MnS2Sr (space group P2_1/c), antisite S on the Sr sublattice; ML-HSE06 (remark: further charges may be stable); (1+/0) charge transition level above the VBM: 0.5 eV